Surrogate-model predictions

ML-predicted HSE06 predicts that a nearest-neighbor pair of Si replacing a C atom and a Mg_Si substitution in 4H-SiC (P63mc) has a binding energy (positive if they attract) (between neutral defects) of 1.42 eV.